# Learned estimates of DFT results for known or invented materials

Within ML-r2SCAN+U+rVV10 shifted to the HSE06 gap, Cs2WBr2Cl4 (I4/mmm) is found to have a refractive index perpendicular to the c axis at 589 nm of 1.99.
RbBe$_2$(BO$_3$)Br$_2$ (R-3c, No. 167) was studied in ML-r2SCAN shifted to the HSE06 gap, where its refractive index perpendicular to the c axis at 589 nm equals 1.63.